Surrogate-model predictions

[ML-predicted r2SCAN+rVV10] P-62m Pd2Si(10-10) on I41/amd LuVO4(100) (remark: this method failed a lab check: work of separation): W_sep = 0.94 J/m²
[ML-predicted r2SCAN+rVV10] La2Zr2O7(110) (Fd-3m)/CsH(110) (Fm-3m) interface: W_sep = 0.61 J/m²
[ML-predicted r2SCAN+rVV10] I4/mmm SrGa4(112) on Pm-3m YbIn(110): W_sep = 1.57 J/m²
[ML-predicted r2SCAN+rVV10] RbAlF4(001) (P4/mbm)/K2PtCl4(001) (P4/mmm) interface: W_sep = 0.6 J/m²
[ML-predicted r2SCAN+rVV10] Pt2Si(112) (I4/mmm)/Nb2GaC(0001) (P6_3/mmc) interface: W_sep = 4.63 J/m²
[ML-predicted r2SCAN+rVV10] PtTe2(0001) (P-3m1)/Ag2F(10-10) (P-3m1) interface: W_sep = 0.77 J/m²
[ML-predicted r2SCAN+rVV10] Be(0001) in contact with Ta-ended Ta2N(10−11) (ε-Fe2N type) (remark: this method has passed no lab check, and failed one on pairs that react): W_sep = 3.95 J/m²
[ML-predicted r2SCAN+rVV10] TaN(10-11) (P-6m2)/Pt3Ge2(001) (Pnma) interface: W_sep = 3.44 J/m²
[ML-predicted r2SCAN+rVV10] Cd(0001) in contact with MgF2(101) (rutile type) (remark: this method failed a lab check: a work of adhesion's change between two substrates): W_sep = 0.3 J/m²
[ML-predicted r2SCAN+rVV10] PtSn(10-11) (P6_3/mmc)/Na(100) (Im-3m) interface: W_sep = 1.79 J/m²
[ML-predicted r2SCAN+rVV10] NbGe2(0001) (P6_222)/GeO2(10-10) (P3_121) interface (remark: this method failed a lab check: work of separation): W_sep = 2.53 J/m²
[ML-predicted r2SCAN+rVV10] Pm-3m LaCd(110) on P21/m Nb2Se3(10-1): W_sep = 1.63 J/m²
[ML-predicted r2SCAN+rVV10] Pt5Se4(001) (P2_1/c)/Pt(110) (Fm-3m) interface: W_sep = 2.53 J/m²
[ML-predicted r2SCAN+rVV10] Pt(111) (Fm-3m)/BaBr2(100) (Pnma) interface (remark: this method failed a lab check: work of separation): W_sep = 0.75 J/m²
[ML-predicted r2SCAN+rVV10] La(0001) (P6_3/mmc)/Mo2B(001) (I4/mcm) interface: W_sep = 3.01 J/m²
[ML-predicted r2SCAN+rVV10] PbTiO3(100) (P4mm)/Cu3TaSe4(100) (P-43m) interface: W_sep = 0.96 J/m²
[ML-predicted r2SCAN+rVV10] ZnCr2O4(100) (Fd-3m)/KDyS2(10-14) (R-3m) interface: W_sep = 1.31 J/m²
[ML-predicted r2SCAN+rVV10] WC(11-20) (P-6m2)/FeAs2(010) (Pnnm) interface (remark: this method failed a lab check: work of separation): W_sep = 3.68 J/m²
[ML-predicted r2SCAN+rVV10] Ti3SiC2(0001) (P6_3/mmc)/LaCd(100) (Pm-3m) interface: W_sep = 3.21 J/m²
[ML-predicted r2SCAN+rVV10] Pt(001) in contact with S-ended Ti2SC(0001) (211 MAX type) (remark: this method has passed no lab check, and failed one on pairs that react): W_sep = 2.31 J/m²
[ML-predicted r2SCAN+rVV10] Fm-3m ErAs(100) on P63/mmc MoSe2(0001) (remark: this method failed a lab check: work of separation): W_sep = 0.51 J/m²
[ML-predicted r2SCAN+rVV10] Mg2Si(110) (Fm-3m)/ScPdSb(110) (F-43m) interface: W_sep = 2.05 J/m²
[ML-predicted r2SCAN+rVV10] Cu(110) (Fm-3m)/In(001) (I4/mmm) interface: W_sep = 2.25 J/m²
[ML-predicted r2SCAN+rVV10] Pm-3m NbIr3(110) on Fm-3m Ca(111): W_sep = 3.38 J/m²
[ML-predicted r2SCAN+rVV10] ScRh3(100) (Pm-3m)/PbSe(100) (Fm-3m) interface (remark: this method failed a lab check: work of separation): W_sep = 2.34 J/m²
[ML-predicted r2SCAN+rVV10] W(110) on MoN(0001) (δ-MoN structure) (remark: this method has passed no lab check, and failed one on pairs that react): W_sep = 4.92 J/m²
[ML-predicted r2SCAN+rVV10] HfN(100) (Fm-3m)/YSe(100) (Fm-3m) interface: W_sep = 0.92 J/m²
[ML-predicted r2SCAN+rVV10] Cmcm ZrSi(010) on I-42m Ag2ZnSnS4(103) (remark: this method failed a lab check: work of separation): W_sep = 1.49 J/m²
[ML-predicted r2SCAN+rVV10] Ru(0001) (P6_3/mmc)/Ba2MgWO6(100) (Fm-3m) interface (remark: this method failed a lab check: work of separation): W_sep = 1.63 J/m²
[ML-predicted r2SCAN+rVV10] V3Si(110) (Pm-3n)/Ag(110) (Fm-3m) interface: W_sep = 3.02 J/m²
[ML-predicted r2SCAN+rVV10] Pm-3m YPt3(100) on I-42m Cu2CdSnTe4(001) (remark: this method failed a lab check: work of separation): W_sep = 2.12 J/m²
[ML-predicted r2SCAN+rVV10] PrPt2(110) (Fd-3m)/NiSi2(110) (Fm-3m) interface: W_sep = 3.12 J/m²